Estimates, from a fitted model

Columns: ML-estimated average atomic volume [Å³]; ML-estimated Debye characteristic temperature [K]
NdAs2H2KO6 is 14.37, 290
ReC5ClO5 is 17.70, 210
Ce0.9Gd0.1V2IO9 is 14.61, 320
MgIn5 is 25.1, 140
Na2SnP2 is 24.6, 280
Nb4Zn11S24 is 21.4, 280
Gd3Zn2Pt7 is 18.04, 240
Ca0.94Sr0.06RuO3 (Pnma, No. 62) is 11.37, 490
K2PdSe2O8 is 16.62, 240
Y2Al4O9 is 10.67, 750
K2Ni2(TeO4)3 is 14.17, 350
SrGa2Ni10P9 is 13.40, 420
Ba3Al2Ge4O14 (P321, No. 150) is 14.50, 410
Ga4P6H12Pd3O30 is 10.53, 400
Rb3Tb2DyTe5.8S0.2 is 36.5, 170
Sr3AlP3 (Pnma, No. 62) is 26.7, 320
YRhIrO6 (P312, No. 149) is 12.16, 400
Cs2V2CuO7 is 18.09, 260
Hf5B7Pd9 is 12.85, 330
Cr2SbSeO4F3 is 13.86, 340
DySc2 is 27.1, 250
BaRbNdO3 is 19.69, 290
Tl3I is 33.3, 90
SmAl0.987F0.063Ge0.96 (I41md, No. 109) is 21.4, 390